Rough figures, taken from calculations and perturbed at random.

If you need the binding energy (positive if they attract) (Fermi level at the valence band's top) for the Ga(Si)–Hf(Si) complex in low quartz (silica) (remark: Ga_Si–Hf_Si(+1) has rearranged away from the named sites; the host may rearrange around Ga_Si–Hf_Si(+1)), approximate DFT-HSE06 gives 0.5 eV.
Approximate r2SCAN (Ansatz, on VASP's structure, k points: 4) | a substitutional tin impurity at the amorphous-Ti₀.₅₀Si₀.₅₀-on-Si contact (sample 10, atomic plane 1, Si site 2, first shell of 2 Ti and 2 Si) | shift of the electron barrier | -0.07 eV
Next is migration of the Sn(Ni)–V(Ni) pair in fcc nickel (Fm3̄m), where approximate DFT-r2SCAN puts the solute-vacancy binding energy (positive if they attract) at about 0.4 eV.
Within approximate DFT-HSE06, the segregation energy (from the interior of Si0.75Ge0.25) for the Si₀.₇₅Ge₀.₂₅/Si(001) heterostructure with an interfacial Ge or Si atom replaced by Sb (1.69×10¹⁴/cm²) (remark: the alloy is an ordered stand-in) comes to -0.01 eV.
The approximate DFT-r2SCAN result for the activation energy of diffusion of migration of the Pt(W)–V(W) pair in bcc tungsten (Im3̄m) is 4.68 eV.
With exchange and correlation described by approximate DFT-HSE06, the segregation energy (from the interior of Ge) for the Si₀.₅Ge₀.₅/Ge(001) heterojunction with Cu incorporated interstitially at the interface (1.55×10¹⁴/cm²) (remark: another sort of site lies lower; the alloy is an ordered stand-in) is -0.25 eV.
For B on Si's site next to interstitial C in diamond cubic Si (Fd-3m), approximate DFT-HSE06 gives the transition level above valence band (+1/0) as 0.53 eV.
With the approximate DFT-r2SCAN functional, the lowest energy found relative to the nearest pair (charge 0, 3.73 Å apart) for C on Ga's site next to C on N's site in wurtzite GaN (P63mc) works out to about 1.0 eV.
The entry for a Σ5(310) grain boundary in Mo with C in hole 1 records the approximate r2SCAN (Ansatz, on a learned potential's structure, coarse mesh) segregation energy per defect as about -2.5 eV.
Checked the approximate DFT-r2SCAN lowest energy found relative to the nearest pair (charge 0, 5.37 Å apart) for Hf on Al's site next to Mg on Al's site in rhombohedral LaAlO3 (R-3c) and got about -0.12 eV.
As for the Si₀.₅Ge₀.₅/Si(110) heterostructure with an interfacial Ge or Si atom replaced by C (1.19×10¹⁴/cm²) (remark: the alloy is an ordered stand-in), the shift of the band offsets (Si0.5Ge0.5 less Si) with approximate DFT-r2SCAN comes out at -0.01 eV.
Within approximate DFT-HSE06, the partition energy (inside In0.25Ga0.75N less inside GaN) for Ga- or In-site Al at the In₀.₂₅Ga₀.₇₅N-on-GaN(0001) interface (2.85×10¹⁴/cm²) comes to -0.04 eV.
Here the migration barrier (within the (0 0 1) plane) for Be hopping between interstitial positions in bulk 2H-tungsten diselenide (P6₃/mmc, doubly positive) is given by approximate DFT-r2SCAN as 0.80 eV.
